Crystal  Symmetry  Functional  Formation energy [eV/atom]
BaAl2Ga10Ge5  Amm2, #38  ML-r2SCAN  0.0
In8Ga4Si3  Immm  ML-r2SCAN  0.1
Mg8Hg3OsS12  C2/c, #15  ML-HSE06+D3  -1.1
Sr3CaV4O12  P2/m, #10  ML-r2SCAN+U  -2.9
Hf4BeZnB2C3S  P-1, #2  ML-r2SCAN  -0.9
TaVMo2B4  Pm, #6  ML-r2SCAN  -0.7
LiNp2AgS8I2  C2  ML-r2SCAN+rVV10  -1.0
Po2Sb3Te3S4  Cmcm  ML-r2SCAN+rVV10  -0.1
Sc2PdPt  P4/mmm, #123  ML-r2SCAN  -1.1
In2MgTiO  I-4m2, #119  ML-r2SCAN  -1.1
HfMoS5  P-1  ML-r2SCAN+rVV10  -1.1
Li2Nb10CuPd2  Cmmm, #65  ML-r2SCAN  0.0
NaLiGa2Mo4O16  Cm  ML-r2SCAN+rVV10  -2.1
HoIrGe2  Immm  ML-r2SCAN  -0.9
SrPdAu2  Pmmn, #59  ML-r2SCAN  -0.6
GaHf  P4/nmm, #129  ML-r2SCAN  -0.4
BaY5Co6  Cmmm, #65  ML-r2SCAN  0.0
Y2Ag2In3  C2/m, #12  ML-r2SCAN  -0.4
CaRuO2  Pmmm, #47  ML-r2SCAN  -1.9
CaCe2Se4  P2/m, #10  ML-r2SCAN+rVV10  -2.2
Ru3PdIn4  Im-3m, #229  ML-r2SCAN  -0.2
VIn3Be2  Pmma, #51  ML-r2SCAN  0.0
Si22H32N4O4  P-1, #2  ML-r2SCAN+rVV10  -0.3
Mn2P3Se  P-1, #2  ML-r2SCAN+rVV10  -0.4